CoSO3·H2O (P2_1/c, #14)
functional: ML-r2SCAN+U+rVV10 and HSE06
ion-clamped dielectric constant: 2.85

Ti host with Ca solute at T = 550 K
functional: ML-r2SCAN meta-GGA
segregation free energy at grain boundaries (ΔF_seg): -0.33 eV

GaAsSb (Sb fraction 0.1875)/GaAsP (P fraction 0.125) heterojunction grown on GaAs(001)
functional: ML-HSE06 with spin–orbit coupling
remark: this method failed a lab check
valence band step from GaAs0.875P0.125 to GaAs0.8125Sb0.1875: 0.34 eV

Mo3 Na2 Ni2 O12 (P2_1/c, #14)
functional: ML-r2SCANh
ion-clamped dielectric constant: 3.35

Bi6 Ge1 O16 P2 (C2, #5), native Ge interstitial (Ge_i), at the allowed chemical potentials that minimize its formation energy
functional: ML-r2SCAN with HSE06 band edges
remark: further charges may be stable
defect formation energy at mid-gap: 2.27 eV

Cr5 Mn2 O24 V5 (R-3m, #166)
functional: ML-r2SCAN meta-GGA
direction-averaged phonon thermal conductivity of the isotopically pure crystal at 300 K from the Boltzmann transport equation with r2SCAN: 9.4 W/m-K

Sb1 Se2 (Cmcm, #63), (021)-oriented surface
functional: ML-r2SCAN+rVV10
work function: 5.12 eV

Hf1 O7 Sc2 Sn1 (C2/m, #12), N incorporated on the O sublattice (N_O)
functional: ML-HSE06 hybrid DFT
remark: further charges may be stable
ε(0/+) − Ev: 1.48 eV

silica (P3_221, #154), F incorporated on the O sublattice (F_O)
functional: ML-PBE0
remark: further charges may be stable
ε(0/+) − Ev: 5.91 eV

thiospinel MnSc2S4, native Sc interstitial (Sc_i), at the allowed chemical potentials that minimize its formation energy
functional: ML-r2SCAN+rVV10 with HSE06 band edges
remark: further charges may be stable
defect formation energy at mid-gap: 0.21 eV

film of Ba0.6Zr0.4O1.4 on 4H-SiC
functional: ML-r2SCAN with hybrid band edges
remark: a learned potential made the glass; this method failed a lab check
CBO (barrier for electrons): 0.10 eV

amorphous Al0.69Ba0.18Hf0.13Ox
functional: ML-r2SCAN with HSE06's shift
remark: a learned potential made the glass; this method failed a lab check
estimated Tauc band gap: 5.76 eV

La0.5Y0.5Al0.5Ga0.5O3/Ba0.5Ca0.5Hf0.5Ti0.5O3 heterojunction grown on KNbO3(001)
functional: an ML model of a dielectric-dependent hybrid with spin–orbit coupling
remark: this method failed a lab check
valence band step from Ba0.5Ca0.5Hf0.5Ti0.5O3 to La0.5Y0.5Al0.5Ga0.5O3: 0.07 eV

O7GeN2 (P4/mmm), (001) surface
functional: ML-RPBE
ΔE_H (RPBE): -0.09 eV

Bi8Se9 (R-3m), Se migration by the vacancy mechanism, path: the easiest
functional: ML-r2SCAN+rVV10 on a learned potential's paths
migration barrier: 1.26 eV

H2 O8 Se2 Zn1 (Cm, #8)
functional: ML-r2SCAN meta-GGA
optical dielectric constant calculated with r2SCAN: 2.80

Co1 Mg2 Si2 (Immm, #71), (011)-oriented surface
functional: ML-r2SCAN meta-GGA
work function: 3.64 eV

cubic ZnSe(110)/hexagonal ZnO(0001)B interface, coincidence cell 2
functional: ML-r2SCAN+rVV10
remark: this method failed a lab check
W_sep: 0.98 J m⁻²

tetragonal Ba4Sb2O(001) with a L12 Ni3Si(100) overlayer
functional: ML-r2SCAN+rVV10 with HSE06 band edges
remark: this method failed a lab check
n-type Schottky barrier: 0.01 eV

CuAu3MgGa (P-62m)
functional: ML-r2SCAN meta-GGA
plasma frequency: 6.50 eV

Nb3 S1 (Fmm2, #42)
functional: ML-r2SCAN meta-GGA
mean linear CTE at 300 K: 7.5 ×10⁻⁶ K⁻¹

Sr0.5Pb0.5Zr0.25Sn0.75O3/La0.5Bi0.5LuO3 on LaScO3(001)
functional: an ML model of a dielectric-dependent hybrid with spin–orbit coupling
remark: this method failed a lab check
conduction band step from Sr0.5Pb0.5Zr0.25Sn0.75O3 to La0.5Bi0.5LuO3: 0.14 eV

barium uranate(IV) (Imma, #74)
functional: ML-PBEsol+U
remark: without LO-TO splitting
top zone-centre optical mode: 639 cm⁻¹

Al4 Au1 Pt1 Sr2 (Amm2, #38)
functional: ML-r2SCAN meta-GGA
plasma frequency: 4.20 eV